Estimates from a network trained on simulations for possibly hypothetical materials (not simulated directly)

Calculations on substitutional silicon on the zirconium site in orthorhombic O3 Pb1 Zr1 [Pbam] with ML-r²SCAN with HSE06 band edges (remark: further charges may be stable) yield a (−1/0) CTL above the VBM of 3.6 eV.
With ML-HSE06, we obtain for interstitial F in CsLuF4 [Pmma] (remark: further charges may be stable) a (−1/0) CTL above the VBM of 1.8 eV.
Calculations on Fe on Sc's site in Sr3Ga3ScV2O14 [P1] with ML-HSE06 (remark: further charges may be stable) yield a (−1/0) CTL above the VBM of 3.4 eV.
Calculations on substitutional oxygen on the phosphorus site in cubic B1 P1 [F-43m] with ML-DD-RSH-CAM (remark: further charges may be stable) yield a (−1/0) CTL above the VBM of 1.9 eV.
Calculations on aluminum on the thallium site in cubic Al5 O12 Tl3 [Ia-3d] with ML-HSE06 (remark: further charges may be stable) yield a (−1/0) CTL above the VBM of 3.4 eV.
Calculations on substitutional tin on the indium site in orthorhombic ordered In0.2Al0.8Sb [Imm2] with ML-r²SCAN+rVV10 with HSE06 band edges (remark: further charges may be stable) yield a (−1/0) CTL above the VBM of 1.4 eV.
Calculations on an oxygen-site vacancy in titanite-type CaAlTaO5 with ML-DD-RSH-CAM (remark: further charges may be stable) yield a (−1/0) CTL above the VBM of 6.3 eV.
Calculations on substitutional nitrogen on the oxygen site in spodumene (LiAlSi2O6) with ML-r²SCAN with HSE06 band edges (remark: further charges may be stable) yield a (−1/0) CTL above the VBM of 2.7 eV.
Calculations on substitutional lithium on the mercury site in tetragonal Ag1 Al1 Hg2 Te4 [I-42m] with ML-r²SCAN+rVV10 with HSE06 band edges (remark: further charges may be stable) yield a (−1/0) CTL above the VBM of 0.0 eV.
Calculations on C on P's site in BeSnP2 [I-42d] with ML-HSE06 (remark: further charges may be stable) yield a (−1/0) CTL above the VBM of 0.0 eV.
With ML-DD-RSH-CAM, we obtain for Ag vacancy in Ag3Sn2Si3P6 [I-43m] (remark: further charges may be stable) a (−1/0) CTL above the VBM of 0.0 eV.
With ML-HSE06, we obtain for lithium on the titanium site in orthorhombic Li2 O3 Ti1 [Cmc21] (remark: further charges may be stable) a (−1/0) CTL above the VBM of 2.5 eV.
With ML-HSE06, we obtain for a barium-site vacancy in rhombohedral Ba1 Te2 Tl2 [R-3m] (remark: further charges may be stable) a (−1/0) CTL above the VBM of 0.0 eV.
With ML-r²SCAN+rVV10 with HSE06 band edges, we obtain for substitutional carbon on the copper site in tetragonal Cu1 P1 S1 Zn2 [P42/nmc] (remark: further charges may be stable) a (−1/0) CTL above the VBM of 0.5 eV.
Calculations on zinc on the gallium site in orthorhombic Ga1 P1 S1 Zn1 [Pmn21] with ML-HSE06 (remark: further charges may be stable) yield a (−1/0) CTL above the VBM of 0.1 eV.
With ML-r²SCAN with HSE06 band edges, we obtain for sulfur on the silicon site in orthorhombic Ag2 S3 Si1 [Cmc21] (remark: further charges may be stable) a (−1/0) CTL above the VBM of 1.0 eV.